{"compound": "SrCaSi(100) [Pnma]/SiC2N4(111) [Pn-3m] junction", "method": "ML-r²SCAN+rVV10", "potential step due to the interface dipole [eV]": -1.10}
{"compound": "C2/c Y2GeO5(20-1) on I-42m Cu2CdSiTe4(001)", "method": "ML-r²SCAN+rVV10", "potential step due to the interface dipole [eV]": -0.56}
{"compound": "La2TiO5(001) [Pnma]/SrF2(111) [Fm-3m] junction, fit 2", "method": "ML-r²SCAN+rVV10", "potential step due to the interface dipole [eV]": -0.29}
{"compound": "Fm-3m LaN(100) on C2221 Y3TaO7(110)", "method": "ML-r²SCAN+rVV10", "potential step due to the interface dipole [eV]": -1.11}
{"compound": "BiFeO3(11-20) [R3c]/Bi2MoO6(120) [Pca21] junction", "method": "ML-r²SCAN+rVV10", "potential step due to the interface dipole [eV]": 0.00}
{"compound": "Fm-3m Al(111) on Pnma CaSnO3(100)", "method": "ML-r²SCAN+rVV10", "potential step due to the interface dipole [eV]": 0.23}
{"compound": "CaP(10-10) [P-62m]/PbI2(0001) [P63mc] [4H polytype] junction, fit 2", "method": "ML-r²SCAN+rVV10", "potential step due to the interface dipole [eV]": -0.92}
{"compound": "MoS2(0001) [R3m]/BaMg2As2(0001) [P-3m1] junction, fit 2", "method": "ML-r²SCAN+rVV10", "potential step due to the interface dipole [eV]": 0.57}
{"compound": "WO3(001) [P4/nmm]/BaMg2P2(0001) [P-3m1] junction", "method": "ML-r²SCAN+rVV10", "potential step due to the interface dipole [eV]": 2.08}
{"compound": "KH(100) [Fm-3m]/PbS(100) [Fm-3m] junction", "method": "ML-r²SCAN+rVV10", "potential step due to the interface dipole [eV]": -1.81}
{"compound": "Pd(111) [Fm-3m]/B4C(010) [Cm] junction", "method": "ML-r²SCAN+rVV10", "potential step due to the interface dipole [eV]": 0.61}
{"compound": "Sr(10-10) [P63/mmc]/RbCaF3(110) [Pm-3m] junction, fit 3", "method": "ML-r²SCAN+rVV10", "potential step due to the interface dipole [eV]": 0.81}
{"compound": "Ti2InN(0001) [P63/mmc]/SrO(100) [Fm-3m] junction", "method": "ML-r²SCAN+rVV10", "potential step due to the interface dipole [eV]": 4.04}
{"compound": "Fm-3m ZrO2(111) on P42/mnm CoF2(100)", "method": "ML-r²SCAN+rVV10", "potential step due to the interface dipole [eV]": -0.79}
{"compound": "F-43m GaN(110) on P4mm BaTiO3(210)", "method": "ML-r²SCAN+rVV10", "potential step due to the interface dipole [eV]": 1.31}
{"compound": "Ta2O5(110) [C2/c]/AgCuS(100) [Cmcm] junction", "method": "ML-r²SCAN+rVV10", "potential step due to the interface dipole [eV]": -0.50}
{"compound": "FeAl3Si2(001) [Pbcn]/BaH2(100) [Pnma] junction", "method": "ML-r²SCAN+rVV10", "potential step due to the interface dipole [eV]": 1.69}
{"compound": "Sr2Nb5O9(001) [P4/mmm]/AlAs(110) [F-43m] junction", "method": "ML-r²SCAN+rVV10", "potential step due to the interface dipole [eV]": -1.99}
{"compound": "P63/mmc Na3As(0001) on P-4m2 Si3Ge(210) [diamond structure (310)]", "method": "ML-r²SCAN+rVV10", "potential step due to the interface dipole [eV]": -2.66}
{"compound": "NaCl(100) [Fm-3m]/InSb(111)A [F-43m] junction", "method": "ML-r²SCAN+rVV10", "potential step due to the interface dipole [eV]": -0.60}
{"compound": "Re(10-10) [P63/mmc]/Rb2TeCl6(100) [Fm-3m] junction, fit 3", "method": "ML-r²SCAN+rVV10", "potential step due to the interface dipole [eV]": 1.32}
{"compound": "PtF4(010) [Fdd2]/GeS(001) [Pnma] junction", "method": "ML-r²SCAN+rVV10", "potential step due to the interface dipole [eV]": 4.36}
{"compound": "Na2Se(110) [Fm-3m]/HfZrO4(102) [P21] [ferroelectric hafnia (210)] junction", "method": "ML-r²SCAN+rVV10", "potential step due to the interface dipole [eV]": -0.43}
{"compound": "Fm-3m TaN(100) on Pnma YCrO3(100), fit 2", "method": "ML-r²SCAN+rVV10", "potential step due to the interface dipole [eV]": -0.47}